# Surrogate-model predictions for real and hypothetical materials

Calculations on Si$_{3}$Te$_{2}$S (11-20) [P-3m1, No. 164] with ML-r2SCAN+rVV10 yield a work function φ of 4.24 eV.
Calculations on silver bismuth sulfide [P6$_{3}$mc, No. 186] with ML-DFT (r2SCAN) (remark: without LO-TO splitting) yield a maximum zone-center phonon frequency (no LO-TO splitting) of 285 cm⁻¹.
Calculations on TiAl(101) on Ti-ended Ti2AlN(0001) (211 MAX structure) with ML-r2SCAN+rVV10 (remark: this method failed a lab check) yield a separation work of 4.39 J m-2.
With ML-hybrid DFT (HSE06), we obtain for Ga$_{3}$Al$_{9}$Cl$_{8}$O$_{13}$ [C2, No. 5] an optical permittivity ε$_{opt}$ of 2.86.
Calculations on the Mo(Tc) alloy at 450 K with ML-DFT (r2SCAN) yield a segregation free energy at grain boundaries (ΔF$_{seg}$) of -0.42 eV.
Calculations on nickel substituting for indium (NiIn) in orthorhombic silver indium sulfide (in the growth environment that most promotes this defect) with ML-r2SCAN with HSE06 band edges (remark: further charges may be stable) yield a formation energy with the Fermi level at midgap of 0.87 eV.
With ML-r2SCAN+rVV10, we obtain for AlCrMnTi (110) [F-43m, No. 216] a work function φ of 4.54 eV.
Calculations on GdSc3O6 [P21/c] (at 300 K) with ML-DFT (r2SCAN) yield an isotope-pure lattice thermal conductivity (LTC) of 2.66 W/mK.
With ML-r2SCAN+rVV10, we obtain for Fm-3m TaC(100) on Fddd Sc2Te3(001) (remark: this method failed a lab check) an ideal work of separation (W$_{sep}$) of 0.80 J m-2.
With ML-r2SCAN+D3, we obtain for amorphous As$_{48}$Ge$_{5}$S$_{47}$ (remark: a learned potential made the glass) an estimated band gap excluding tail states of 1.88 eV.
Calculations on Ta$_{4}$In$_{5}$O$_{12}$ [F-43m, No. 216] with ML-r2SCAN+U yield a G of 46.6 GPa.
Calculations on the (210) surface of Sc3CdTi [Pm-3m] with ML-DFT (r2SCAN) yield an E$_{surf}$ of 1.42 J m-2.
With ML-r2SCAN+rVV10 with HSE06 band edges, we obtain for Ccce AuSn4(010) on P4/nmm PrOCl(001) (remark: this method failed a lab check; 4f levels left out) an n-type SBH of 2.10 eV.
Calculations on Nb$_{4}$ScTe$_{8}$ [P6$_{3}$/mmc, No. 194] with ML-r2SCAN+rVV10 yield a Drude plasma frequency of 1.49 eV.
Calculations on a hydrogen interstitial ($\mathrm{H_{i}}$) in gadolinium pyrosilicate [Fd-3m, No. 227] with an ML model of the study of a defect (r2SCAN, against HSE06's band edges) (remark: further charges may be stable) yield a defect formation energy for a midgap Fermi level, minimized over the allowed atomic chemical potentials of 1.74 eV.
With ML-r2SCAN+rVV10 with HSE06 band edges, we obtain for Al on Sn's site in Mg2SnSiAs4 [I-4] (in the growth that favours it most) (remark: further charges may be stable) a formation energy with the Fermi level at midgap of 0.24 eV.
Calculations on the In$_{0.4375}$Ga$_{0.5625}$As$_{0.6875}$P$_{0.3125}$/CdMgS (Cd content 62.5%) heterojunction, (110) orientation, at the in-plane lattice constant of GaAs with ML-HSE06 with spin–orbit coupling (remark: this method failed a lab check) yield an E$_{v}$(In$_{0.4375}$Ga$_{0.5625}$As$_{0.6875}$P$_{0.3125}$) - E$_{v}$(Cd$_{0.625}$Mg$_{0.375}$S) of 1.73 eV.
With ML-r2SCAN+rVV10, we obtain for a Ti$_{5}$Si$_{4}$ (100)/LaH$_{2}$ (111) stack (remark: this method failed a lab check) an ideal work of separation (W$_{sep}$) of 2.12 J m-2.
With ML-DFT-PBEsol, we obtain for AlTi$_{2}$ [Pnnm, No. 58] an estimated energy band gap of 0.00 eV.
With ML-DFT (r2SCAN), we obtain for amorphous SiO2/HfO2 with an oxide layer of 50% Ba and 50% Mo (remark: a learned potential made the glass; this method failed a lab check; the HfO2 is largely crystalline) a threshold voltage shift of -0.851 V.
With ML-DFT (r2SCAN), we obtain for amorphous Si47B32P13Ir8 oxide (remark: a learned potential made the glass) a static relative permittivity ε$_{r}$ of 4.15.
With ML-DFT (r2SCAN), we obtain for amorphous 57.3Al$_{2}$O$_{3}$-29.1Bi$_{2}$O$_{3}$-7.8Nb$_{2}$O$_{5}$-5.8SrO (mol%) (remark: a learned potential made the glass) a static relative permittivity ε$_{r}$ of 15.0.
With ML-r2SCAN+rVV10, we obtain for SnSr$_{4}$C$_{2}$N$_{2}$O$_{6}$ [C2, No. 5] a bulk modulus K of 55 GPa.
Calculations on AlSiAsS [P2/m, No. 10] (carriers: electrons) with ML-HSE06 without spin-orbit coupling, over all directions yield an effective mass of electrons of 0.48 m0.